{"compound": "cubic Ru3Ba7", "space_group": "Im-3m, No. 229", "method": "ML-r2SCAN", "direction-averaged coefficient of linear thermal expansion (CLTE) at 300 K [×10⁻⁶ K⁻¹]": 17.8}
{"compound": "Fe4Ni3PtZn16", "space_group": "P4/mmm", "method": "ML-r2SCAN, quasi-harmonic to first order", "mean linear thermal expansion coefficient at 300 K from r2SCAN [×10⁻⁶ K⁻¹]": 15.7}
{"compound": "orthorhombic HfZrS", "space_group": "Cmmm, No. 65", "method": "ML-r2SCAN, quasi-harmonic to first order", "mean linear thermal expansion coefficient at 300 K from r2SCAN [×10⁻⁶ K⁻¹]": 7.6}
{"compound": "monoclinic VO(PO4) (oxovanadium(V) phosphate)", "space_group": "C2/c, No. 15", "method": "ML-r2SCAN, quasi-harmonic to first order", "mean linear thermal expansion coefficient at 300 K from r2SCAN [×10⁻⁶ K⁻¹]": 10.1}
{"compound": "tetragonal Hf4NbO5", "space_group": "I4/m, No. 87", "method": "ML-r2SCAN, quasi-harmonic to first order", "mean linear thermal expansion coefficient at 300 K from r2SCAN [×10⁻⁶ K⁻¹]": 6.5}
{"compound": "HfTiO4", "space_group": "P-1", "method": "ML-r2SCAN", "direction-averaged coefficient of linear thermal expansion (CLTE) at 300 K [×10⁻⁶ K⁻¹]": 6.4}
{"compound": "ZrUGa", "space_group": "Cmcm", "method": "ML-r2SCAN, quasi-harmonic to first order", "mean linear thermal expansion coefficient at 300 K from r2SCAN [×10⁻⁶ K⁻¹]": 10.2}
{"compound": "tetragonal KNaEuTaO5", "space_group": "P4/nmm, No. 129", "method": "ML-r2SCAN", "direction-averaged coefficient of linear thermal expansion (CLTE) at 300 K [×10⁻⁶ K⁻¹]": 13.6}
{"compound": "monoclinic ZnInHfN3", "space_group": "Cc, No. 9", "method": "ML-r2SCAN", "direction-averaged coefficient of linear thermal expansion (CLTE) at 300 K [×10⁻⁶ K⁻¹]": 3.8}
{"compound": "monoclinic BaMg(SeO3)2", "space_group": "P2_1/c, No. 14", "method": "ML-r2SCAN", "direction-averaged coefficient of linear thermal expansion (CLTE) at 300 K [×10⁻⁶ K⁻¹]": 15.3}
{"compound": "hexagonal HfZrBi2As4", "space_group": "P6_3/mmc, No. 194", "method": "ML-r2SCAN, quasi-harmonic to first order", "mean linear thermal expansion coefficient at 300 K from r2SCAN [×10⁻⁶ K⁻¹]": 11.1}
{"compound": "Heusler Fe2VAl", "method": "ML-r2SCAN, quasi-harmonic to first order", "mean linear thermal expansion coefficient at 300 K from r2SCAN [×10⁻⁶ K⁻¹]": 6.4}
{"compound": "Mg6VBTe4Ir2O12", "space_group": "P-1", "method": "ML-r2SCAN", "direction-averaged coefficient of linear thermal expansion (CLTE) at 300 K [×10⁻⁶ K⁻¹]": 8.9}
{"compound": "orthorhombic Ba3Sr2Ca5S10", "space_group": "Fdd2, No. 43", "method": "ML-r2SCAN+rVV10, quasi-harmonic to first order", "mean linear thermal expansion coefficient at 300 K from r2SCAN [×10⁻⁶ K⁻¹]": 13.1}
{"compound": "trigonal Cu10Au5C9N3", "space_group": "P3m1, No. 156", "method": "ML-r2SCAN, quasi-harmonic to first order", "mean linear thermal expansion coefficient at 300 K from r2SCAN [×10⁻⁶ K⁻¹]": 9.3}
{"compound": "monoclinic Sm2Pt9Al3", "space_group": "C2/c, No. 15", "method": "ML-r2SCAN, quasi-harmonic to first order", "mean linear thermal expansion coefficient at 300 K from r2SCAN [×10⁻⁶ K⁻¹]": 9.8}
{"compound": "monoclinic Tm5GaTe4", "space_group": "C2/m, No. 12", "method": "ML-r2SCAN, quasi-harmonic to first order", "mean linear thermal expansion coefficient at 300 K from r2SCAN [×10⁻⁶ K⁻¹]": 12.0}
{"compound": "Y2GaCu4Ag4Au5", "space_group": "I4/mmm", "method": "ML-r2SCAN", "direction-averaged coefficient of linear thermal expansion (CLTE) at 300 K [×10⁻⁶ K⁻¹]": 17.8}
{"compound": "monoclinic LaTaO4 (lanthanum orthotantalate)", "space_group": "Pc, No. 7", "method": "ML-r2SCAN, quasi-harmonic to first order", "mean linear thermal expansion coefficient at 300 K from r2SCAN [×10⁻⁶ K⁻¹]": 8.4}
{"compound": "monoclinic TaFe8IrPd4", "space_group": "P2/c, No. 13", "method": "ML-r2SCAN, quasi-harmonic to first order", "mean linear thermal expansion coefficient at 300 K from r2SCAN [×10⁻⁶ K⁻¹]": 10.8}
{"compound": "Cd2Ta2O7", "space_group": "C2/m", "method": "ML-r2SCAN", "direction-averaged coefficient of linear thermal expansion (CLTE) at 300 K [×10⁻⁶ K⁻¹]": 1.6}
{"compound": "cubic Ti(CO3)2 (titanium(IV) carbonate)", "space_group": "Pa-3, No. 205", "method": "ML-r2SCAN, quasi-harmonic to first order", "mean linear thermal expansion coefficient at 300 K from r2SCAN [×10⁻⁶ K⁻¹]": 8.9}
{"compound": "tetragonal MgZn2P2", "space_group": "P-4m2, No. 115", "method": "ML-r2SCAN+rVV10", "direction-averaged coefficient of linear thermal expansion (CLTE) at 300 K [×10⁻⁶ K⁻¹]": 12.8}
{"compound": "tetragonal MgCdZnAs2", "space_group": "P4_2/nmc, No. 137", "method": "ML-r2SCAN", "direction-averaged coefficient of linear thermal expansion (CLTE) at 300 K [×10⁻⁶ K⁻¹]": 15.0}
{"compound": "Ca5LaGe3", "space_group": "P6222", "method": "ML-r2SCAN, quasi-harmonic to first order", "mean linear thermal expansion coefficient at 300 K from r2SCAN [×10⁻⁶ K⁻¹]": 15.0}
{"compound": "Mn2C", "space_group": "P-1", "method": "ML-r2SCAN", "direction-averaged coefficient of linear thermal expansion (CLTE) at 300 K [×10⁻⁶ K⁻¹]": 10.3}
{"compound": "In18O21N4", "space_group": "R32", "method": "ML-r2SCAN, quasi-harmonic to first order", "mean linear thermal expansion coefficient at 300 K from r2SCAN [×10⁻⁶ K⁻¹]": 5.9}
{"compound": "trigonal Sc3BeB3Te", "space_group": "P-3, No. 147", "method": "ML-r2SCAN", "direction-averaged coefficient of linear thermal expansion (CLTE) at 300 K [×10⁻⁶ K⁻¹]": 9.6}
{"compound": "K14In4O13", "space_group": "P21/c", "method": "ML-r2SCAN, quasi-harmonic to first order", "mean linear thermal expansion coefficient at 300 K from r2SCAN [×10⁻⁶ K⁻¹]": 20.3}
{"compound": "orthorhombic CsKLi4Sb2", "space_group": "Pmm2, No. 25", "method": "ML-r2SCAN+rVV10", "direction-averaged coefficient of linear thermal expansion (CLTE) at 300 K [×10⁻⁶ K⁻¹]": 26.6}
{"compound": "orthorhombic ThPdGa", "space_group": "Pnma, No. 62", "method": "ML-r2SCAN", "direction-averaged coefficient of linear thermal expansion (CLTE) at 300 K [×10⁻⁶ K⁻¹]": 11.7}
{"compound": "SrRh2(P2O7)2", "space_group": "P-1", "method": "ML-r2SCAN, quasi-harmonic to first order", "mean linear thermal expansion coefficient at 300 K from r2SCAN [×10⁻⁶ K⁻¹]": 6.6}